Estimated by a model fitted to DFT

Task: estimate the estimated r²SCAN+rVV10 result for Ta$_5$N$_6$ (10$\bar{1}$0) (P6$_3$/mcm) with a LuMg (100) (Pm$\bar{3}$m) overlayer.
Answer: work of separation 5 J/m²

Q: What does estimated r²SCAN+rVV10 give for Rb$_2$PbCl$_6$ (111) (Fm$\bar{3}$m) with a PbS (111) (Fm$\bar{3}$m) overlayer?
A: The work of separation is 0.49 J/m².

Task: estimate the estimated r²SCAN+rVV10 result for NdS$_2$ (100) (P2$_1$/c) with a LaScO$_3$ (001) (Pnma) overlayer.
Answer: work of separation 1.15 J/m²

Task: estimate the estimated r²SCAN+rVV10 result for Al (111)/VB (111) (CrB type) (remark: this method has passed no lab check, and failed one on pairs that react).
Answer: work of separation 3.54 J/m²

Q: What does estimated r²SCAN+rVV10 give for Cmcm FeAl6(100) on P6/mmm MgB2(10-11)?
A: The work of separation is 2.33 J/m².

Task: estimate the estimated r²SCAN+rVV10 result for LaScO$_3$ (001) (Pnma) with a Ba$_3$As$_2$O$_8$ (01$\bar{1}$2) (R$\bar{3}$m) overlayer.
Answer: work of separation 1.39 J/m²

Task: estimate the estimated r²SCAN+rVV10 result for Immm Na2PtO2(011) on R-3m Ca2Pt3O8(0001).
Answer: work of separation 1.52 J/m²

Q: What does estimated r²SCAN+rVV10 give for Rb$_2$TeCl$_6$ (111) (Fm$\bar{3}$m) with an InSe (0001) (P6$_3$/mmc) overlayer?
A: The work of separation is 0.2 J/m².